Neither calculated nor measured, every value below is a machine-learned model's estimate of what the named method would find. Some random noise has been added.

With surrogate r²SCAN, the work of separation after relaxation for TiO2-terminated SrTiO3(001) (cubic perovskite type) coated with Mo(110), with an amount of magnesium equivalent to 1/4 ML at the boundary (remark: not checked against measurements) is 1.12 J m⁻².
Surrogate r²SCAN | Ni(001)/RuO2(100) (rutile type) with a sheet density of 9.0e14 manganese atoms per cm² between film and substrate (remark: not checked against measurements) | work of separation | 2.7 J m⁻²
Surrogate r²SCAN+rVV10 | Bi(0001) on GaN(10-10) (wurtzite type) with fluorine at a coverage of 1.71 ML trapped beneath the film (remark: this method failed its lab check) | relaxed separation work (lower of the values for leaving the impurity on the film or on the substrate) | about 0.8 J m⁻²
At the surrogate r²SCAN level, the work of adhesion (energy per area to part the interface into relaxed surfaces, leaving the impurity where the energy is lower) for the Ca(111)/TiN(110) (rock salt type) junction incorporating boron at an areal density of 3.0 nm^-2 (remark: not checked against measurements) is 2.5 J m⁻².
System: a layer of Sn(100) on a substrate of MoN(0001) (δ-MoN type) with chlorine at 0.75 monolayer coverage sandwiched between them (remark: not checked against measurements); functional: surrogate r²SCAN; relaxed interfacial work of separation: 0.9 J m⁻².
Note that the surrogate r²SCAN relaxed work of separation for Pb(111) bonded to MgO(110) (rock salt type) with oxygen impurities at 4.7e14 cm⁻² in between (remark: not checked against measurements) is 0.8 J m⁻².
The surrogate r²SCAN+rVV10 prediction for the work of separation (relaxed, with the impurity staying on whichever surface gives the lower energy) of Nb(110) on HfO2(-111) (baddeleyite structure) with carbon at 3.4 atoms per nm² where the two meet (remark: this method failed a lab check: a work of adhesion's change between two substrates) is 1.7 J m⁻².
As for Cu(111)/Nb-terminated NbB2(0001) (aluminium diboride type) with 4.0e14 boron atoms per square centimetre between film and substrate (remark: this method has passed no lab check, and failed one on pairs that react), the film-substrate work of separation (including relaxation, with the impurity remaining on the surface where it is more stable) with surrogate r²SCAN+rVV10 comes out at 4.6 J m⁻².
For the Ga(010)/ZrC(001) (rock salt type) boundary decorated with sulfur impurities at 4.0e14 cm⁻² (remark: this method has passed no lab check, and failed one on pairs that react), surrogate r²SCAN+rVV10 gives the relaxed work of separation as about 1.1 J m⁻².
For a film of Pd(001) on Pd-terminated PdCoO2(0001) (delafossite type) with sulfur at a dose of 1.2e15 cm^-2 at the interface (remark: not checked against measurements), the relaxed work of separation (cost per unit area of detaching the film, with the impurity on the more favourable face) expected from surrogate r²SCAN is 1.87 J m⁻².
Using surrogate r²SCAN, we find that the film-substrate work of separation (including relaxation, with the impurity remaining on the surface where it is more stable) for TiN(001) bonded to LaAlO3(11-20) (rhombohedral perovskite type) with an amount of chlorine equivalent to 0.44 ML in between (remark: not checked against measurements) is 0.1 J m⁻².
